# Surrogate-model predictions

SmCu3Bi4O12 (Im-3) was studied in ML-r2SCAN+U, where its elastic constant (C12) equals 110 GPa.

Within ML-r2SCAN and PBEsol+U, rhombohedral SiGe4Se7S3 (R32, No. 155) is found to have an elastic constant (C12) of 9 GPa.